Estimated by a model fitted to DFT

- InSb(100) (F-43m)/FeF2(001) (P4_2/mnm) interface: ML-r²SCAN+rVV10 interfacial work of separation 0.9 J/m2